Estimates, from a fitted model

ML-estimated elastic constant C11 [GPa]:
NbC0.273Ru0.637, 393
Ni0.65Fe0.35, 245
Br0.25Cl0.75, 10.5
CuClF, 61
Nb0.86Mo0.14, 260
Nb0.42Mo0.58, 378
ErNi2Ga2Si, 204
Mo3Sb5.74Te1.26, 177
ZrAu13, 196
BaCrFe0.5Mn0.5CuO4.95, 210
Fe1.76Ni2.24, 231
Hf0.53Y0.47O1.909, 324
VTiNi, 226
Bi0.05As0.95 (R-3m, no. 166), 127
Mo3Sb4.78Te2.22, 175
Sr2FeAlAsO3, 187